# Approximate values from a learned model (not first-principles results)

formula	theory	remark	electron Schottky barrier [eV]
ML ZrS2 in contact with Rh(111)	ML-r2SCAN+rVV10 with HSE06 band edges	this method failed a lab check	0.6
ML Bi2Se3 in contact with NbC(100)	ML-r2SCAN+rVV10 with HSE06 band edges	this method failed a lab check	-0.9